# Neural-network predictions for possibly hypothetical materials (not first-principles results)

monoclinic ScHf2In10 (P2_1/m) by ML-r2SCAN (remark: probably metallic, and in good metals electrons carry most of the heat) → minimum lattice thermal conductivity κ_min 0.517 W/(m K)